Surrogate-model predictions

compound; functional; ideal work of separation [J m-2]
Immm V3B4(110) on Cmcm YGe(010); ML-estimated r²SCAN+rVV10; 3
film of SrCuAs (10-10) (P63/mmc) on zinc aluminum telluride (100) (I-4); ML-estimated r²SCAN+rVV10; 0.6
film of barium nickelate (10-10) (P63/mmc) on potassium arsenide (0001) (P63/mmc); ML-estimated r²SCAN+rVV10; 1.04
Im-3m Na(110) on Pm-3n Nb3Ge(110); ML-estimated r²SCAN+rVV10; 1.4